Source of all values: a machine-learned model estimating the named method's output, not calculations or measurements. Some random noise has been added.

In the case of a pair made of sulfur replacing oxygen and magnesium replacing titanium in anatase (TiO$_{2}$), the binding energy for neutral pair from neutral constituents (energy released on pairing) from ML-predicted HSE06 is 0.7 eV.
Density functional theory with ML-predicted HSE06 puts the pairing energy (neutral defects, positive means attraction) for the Cr_In-Mo_In complex in zinc-blende indium phosphide at -0.27 eV.
ML-predicted HSE06 puts the defect-pair binding energy (all species neutral, positive for attraction) for the S_Se substitutional defect and the Te-on-Se substitution on neighbouring sites in 1L-WSe2 at 0.65 eV.
According to ML-predicted HSE06, the pair binding energy for neutral defects (positive means attraction) for P on O's site next to interstitial Sc in β-Ga2O3 (C2/m) equals 1.32 eV.
Method: ML-predicted HSE06; property: binding energy (positive if they attract) (between neutral defects); structure: a defect pair of a zinc self-interstitial and bismuth at the zinc position in cubic ZnS; value: about 1.8 eV.
Going by ML-predicted HSE06, the Eb (neutral pair from neutral constituents, isolated defects minus complex) for Si on O's site next to interstitial Ni in rhombohedral LaAlO3 (R-3c) should be 3.95 eV.
The binding energy (positive if they attract) (between neutral defects) obtained with ML-predicted HSE06 for zirconium on the molybdenum site adjacent to the zirconium interstitial in molybdenite (MoS2) (#194) is about 1.80 eV.
Here the E_bind for neutral pair from neutral constituents (energy released on pairing) for Bi on Cu's site next to Mn on Cu's site in Cu2O (Pn-3m) is given by ML-predicted HSE06 as 1.8 eV.
Estimated binding energy E_b (neutral defects, isolated defects minus complex) for interstitial Li next to interstitial Ta in cubic BAs (F-43m) (ML-predicted HSE06): about 0.7 eV.
For a system consisting of the Al–Si complex (Al_Cu–Si_O) in cuprite red copper oxide, the ML-predicted HSE06 E_bind (energy released on pairing) for neutral pair from neutral constituents is 1.1 eV.
As for a vanadium-for-Ca substitution next to a Ba-for-Ca substitution in cubic CaF2, the association energy for neutral pair from neutral constituents (energy released on pairing) with ML-predicted HSE06 comes out at 1.1 eV.
The binding energy (positive if they attract) (between neutral defects) for the (Ag_i–La_Mo) defect complex in molybdenite (molybdenum disulphide) (No. 194), according to ML-predicted HSE06, is 1.3 eV.
ML-predicted HSE06 puts the pairing energy (positive if bound) for neutral defects for the Br-H pair (Br<sub>O</sub>–H<sub>O</sub>) in rutile germanium dioxide at 2.2 eV.
With exchange and correlation described by ML-predicted HSE06, the pair binding energy (energy released on pairing) for neutral pair from neutral constituents for the As-F pair (AsSe–FSe) in 2H-Se2W is about 1.16 eV.
Applied to a P atom occupying an O lattice site adjacent to a Zr interstitial defect in anatase (titania), ML-predicted HSE06 gives the binding energy of the complex (energy released on pairing) for neutral pair from neutral constituents as 3.1 eV.
Modelling a silicon–fluorine defect pair (SiS–FS) in zinc blende ZnS with ML-predicted HSE06, one finds that the binding energy (positive if they attract) (between neutral defects) is about 2.52 eV.
